The (3-1-21) face of Li4Ta3NbO12 (space group #146) was studied in ML-r2SCAN, where its γ_surf equals 1.27 J/m².

Within ML-r²SCAN+U, the (10-1) face of CuV2O6 (space group #2) is found to have an ionisation energy of 8.01 eV.

non-crystalline Zn0.78Hf0.11In0.07Sn0.04O1.185 was studied in ML-r²SCAN+rVV10 (remark: a learned potential made the glass), where its density (d) equals 6.36 g cm⁻³.

Within ML-r2SCAN, Sr7YZn17In7Au7 (space group #146) is found to have a Drude plasma frequency of 3.16 eV.

Within ML-r2SCAN, Np6Mn3AsSe8S6 (space group P2) (at 300 K) is found to have an isotopically pure lattice thermal conductivity of 1.29 W/(m·K).

FeCo2Si on a Si(111) substrate, with Pt segregated at the interface was studied in ML-r²SCAN with HSE06 band edges (remark: this method failed a lab check), where its Schottky barrier height for electrons equals 0.61 eV.

Within ML-r2SCAN, the (110) face of ordered Mg0.75Zn0.25 (space group #221) is found to have a work function φ of 3.75 eV.

Within ML-r²SCAN+rVV10, ScRbP2S6 (2L) (remark: this method failed a lab check) is found to have a W_sep of 0.218 J/m².

In0.75Al0.1875Ga0.0625As0.75Sb0.25/Hg0.375Cd0.625Se0.5625Te0.4375 on MgS0.125Se0.0625Te0.8125(001) was studied in ML-HSE06 with spin–orbit coupling (remark: this method failed a lab check), where its conduction band offset (Hg0.375Cd0.625Se0.5625Te0.4375 relative to In0.75Al0.1875Ga0.0625As0.75Sb0.25) equals -0.07 eV.

CuB3O6 (space group #72) was studied in ML-HSE06, where its formation enthalpy equals -1.90 eV atom⁻¹.

Within ML-DD-RSH-CAM, Mg_Cu in CuP4O11 (space group #2) (remark: further charges may be stable) is found to have a donor level (+1/0) above E_v of 3.64 eV.

Within ML-r²SCAN with HSE06 band edges, Te_La in La2ScAlO6 (space group #14) (defect formation energy minimized over growth conditions) (remark: further charges may be stable) is found to have a defect formation energy with E_F halfway between the VBM and CBM of 2.23 eV.

In0.0625Al0.9375As0.9375P0.0625/In0.1875Al0.625Ga0.1875P on GaAs(001) was studied in ML-HSE06 with spin–orbit coupling (remark: this method failed a lab check), where its valence band offset (In0.0625Al0.9375As0.9375P0.0625 relative to In0.1875Al0.625Ga0.1875P) equals 0.23 eV.

The (01-13) surface of Co6InGa5 (space group P-3m1) was studied in ML-r2SCAN, where its γ_surf equals 1.44 J/m².

Within ML-r²SCAN+rVV10, amorphous Al82Si18 oxynitride with 23% N (remark: a learned potential made the glass) is found to have a formation energy per atom of -2.69 eV atom⁻¹.

The (101) face of Cs2Cu3GaS4 (space group #72) (from the bulk band edges) was studied in ML-HSE06, where its ionisation energy equals 4.71 eV.

Within ML-r2SCAN, Ti7Zn20Fe7C4 (space group P31m) is found to have a G-modulus of 68 GPa.

Within ML-r2SCAN, Sr3CaRu2O9 (space group P21/c) is found to have a formation enthalpy of -2.37 eV atom⁻¹.

Within ML-HSE06, Ca6Sc2Ge3O15 (space group P63/mmc) is found to have an ε_∞ of 3.13.

Within ML-r2SCAN, MgTi4N5 (space group #87) (remark: without LO-TO splitting) is found to have a highest optical phonon frequency at Γ of 633 cm-1.

Ba2TiOF6 (space group P31m) was studied in ML-r²SCAN+U and HSE06, where its low-frequency dielectric constant equals 12.7.

non-crystalline Al28C59H13 (mass density 2.608 g cm⁻³) was studied in ML-r²SCAN+rVV10 (remark: a learned potential made the glass), where its Young's modulus of elasticity equals 246 GPa.

amorphous Mo71Al29 oxynitride with 35% N was studied in ML-r2SCAN (remark: a learned potential made the glass), where its static relative permittivity ε_r equals 17.2.

Within ML-r2SCAN, In4Cu12Pd5 (space group P42/mmc) is found to have a room-temperature resistivity of 8.2 uOhm cm.